Estimated by a model fitted to DFT

ML-predicted r²SCAN+rVV10 predicts that P63/mmc Pt2Si3(0001) on Ccce AuSn4(001) has a separation work of 2.06 J/m².
ML-predicted r²SCAN+rVV10 gives tetragonal WSi₂ (110) on a MAX-phase V₂GaC (0001) substrate a separation work of 5.28 J/m².
ML-predicted r²SCAN+rVV10 predicts that trigonal CaZn₂P₂ (10-11) on a hexagonal AlN (10-10) substrate has a separation work of 1.22 J/m².
ML-predicted r²SCAN+rVV10 predicts that Ni (001)/YPO₄ (100) (remark: this method failed a lab check: a work of adhesion's change between two substrates) has an ideal work of separation (W_sep) of 1 J/m².